Estimates, from a fitted model

Each compound, then its ML-estimated shear modulus [GPa]
W₀.₉₆S₀.₀₄C₁.₀₀₇ is 274
Ta₀.₉₅Nb₀.₀₅C₀.₉₄ is 220
Ti₆AlSiN₄ is 127
LiNd₂HO₃ (Immm, #71) is 62
EuSF6 is 13.9
Mg₃Ga₀.₁₁₉₄Sb₁.₃₇₃₁Bi₀.₄₉₇₅Te₀.₀₁ is 15.1
Fe0.97Ni0.03 is 76
Mg₂SiH₄O₆ is 45.4
K₂Cr₃ is 9.6
Yb₂Sn₂S₇ is 26.6
LuCl0.7F0.3O (R-3m) is 36.7
Tb₂Co₂Sn is 40.3
Y6Co3C5 is 55
SmCr₂Si₂ is 64
YMn₄Ga₈ is 61
CeC is 40.4
Ba₃Au₄F₁₈ is 10.3
GeO₁₀Sm₆Sr₃ is 58
Pr₂ScFeB₂O₉ is 61
YFe₇.₆₃Mo₄.₃₇ is 85
Sr(HO)₂ is 19.6
Ba₂Mg₃ZnH₁₂ is 29.4
Hf₃SiC₂ is 134
GdTbSi is 40.2
HfAg₂O₃ is 33.1
Pm₀.₉Bi₀.₁ (Im3̄m, #229) is 20.8
RuReSe₂O₈ is 28.4
Si₀.₉₁Sb₀.₀₉ is 54
Zr0.5Hf0.5N0.967 is 161
ZnRu₃S₁₀ is 58
Mg₂Si₀.₄₄Ge₀.₁₁Sn₀.₄₄Bi₀.₀₁ (Fm3̄m, #225) is 39.8
CaPb₂ is 14.4